Machine-learning estimates, not calculations

We ran ML-r2SCAN+rVV10 on Pnma Fe3C(010) on Im-3m Cr(100) and found that its W_sep is 4 J m⁻².

When Fm-3m Rb2Se(111) on Fm-3m ZrO2(111) is calculated with ML-r2SCAN+rVV10, the W_sep is 0.22 J m⁻².

We ran ML-r2SCAN+rVV10 on the SiC(110) (F-43m)/cubic PbS(110) interface and found that its W_sep is 1.89 J m⁻².

When the rhombohedral RbLuS2(0001)/rhombohedral RbTbSe2(11-20) interface is calculated with ML-r2SCAN+rVV10, the W_sep is 0.35 J m⁻².

We ran ML-r2SCAN+rVV10 on Fd-3m YPt2(111) on Pm-3m TmIn3(100) and found that its W_sep is 3 J m⁻².

We ran ML-r2SCAN+rVV10 on the cubic pyrochlore Ca2Ta2O7(110)/orthorhombic BaMgF4(010) interface and found that its W_sep is 0.51 J m⁻².

When Fd-3m Bi2Ir2O7(111) on Fm-3m Ag(111) is calculated with ML-r2SCAN+rVV10, the W_sep is 1.43 J m⁻².

When the TiSi2(010) (Cmcm)/B2 TlCl(110) interface is calculated with ML-r2SCAN+rVV10 (remark: this method failed a lab check: work of separation), the W_sep is 1.02 J m⁻².

When the SiO2(001) (I-42d)/cubic SrS(100) interface is calculated with ML-r2SCAN+rVV10, the W_sep is 1.22 J m⁻².

When the cubic CsH(100)/orthorhombic CaSO4(010) interface is calculated with ML-r2SCAN+rVV10, the W_sep is 0.35 J m⁻².

We ran ML-r2SCAN+rVV10 on Cu3Au(111)/tetragonal zirconia-type HfO2(101) (remark: this method failed a lab check: a work of adhesion's change between two substrates) and found that its W_sep is 0.83 J m⁻².

We ran ML-r2SCAN+rVV10 on the tetragonal Mn2Au(110)/rhombohedral Ni3S2(10-11) interface and found that its W_sep is 1.93 J m⁻².